Formula, Space group, Theory, RMS Fermi velocity [×10⁵ m/s]
ErHf2As2SeS2, P-3m1, ML-r2SCAN+rVV10, 6.54
Ta4MgSi, P2_1/m, ML-DFT (r2SCAN), 3.06
Ti8Re3Ni2W3, Im-3m, ML-DFT (r2SCAN), 3.39
Sr5Ga2Te, I4/mcm, ML-DFT (r2SCAN), 2.62